Estimates, from a fitted model

# ML-estimated hardness [GPa]; ML-estimated room-temperature thermal conductivity [W/(m K)]; ML-estimated highest phonon frequency [cm⁻¹]
V3Si0.4Ge0.6 | 9.9, 14.1, 330
CsO10 | 1.36, 1.08, 1500
Hf0.51Zr0.49B2 | 19.2, 116, 810
TlZr | 2.08, 23.1, 170
V2CS | 7.7, 20.3, 650
Tl9Tb0.6Dy0.4Te6 | 1.05, 0.418, 140
Ti5Ga0.7Ge2.3 | 9.5, 6.7, 370
CuMo8 | 6.5, 30.6, 290